Estimates, from a fitted model

# ML-estimated lattice thermal conductivity [W/(m K)]; ML-estimated formation energy [eV/at.]; ML-estimated polycrystalline bulk modulus [GPa]
rhombohedral VGeTe3 (R-3): 2.03 -0.34 36.7
Ta0.87Sc0.13Al3: 8.7 -0.32 126
NdNaTe4: 1.05 -1.02 31.4
Ce0.91Fe3.7Ru0.3Sb11.97: 1.46 -0.23 90
Rh0.4In0.6SbS: 1.76 -0.51 68
SnFe2Zn: 2.22 -0.04 103
YSiTe3: 1.77 -0.89 26.4
Tl2Mn3BaRb6Te8: 0.458 -0.98 17.2